formula	symmetry	method	plasma energy [eV]
BaPtZn	P63/mmc	ML-r2SCAN meta-GGA	4.12
Pm2HgSe	P4/mmm	ML-r2SCAN meta-GGA	3.76